# Estimates from a network trained on simulations for real and hypothetical materials (not simulated directly)

| formula | space group | method | remark | result |
|---|---|---|---|---|
| film of Ag(111) on Mo-terminated Mo3Si(001) | - | ML-r2SCAN+rVV10 | this method failed a lab check | work of separation (WoS) 2.48 J/m^2 |
| MoZr3N5 | Pmc21, No. 26 | ML-r2SCAN | - | ΔHf -1.50 eV/atom |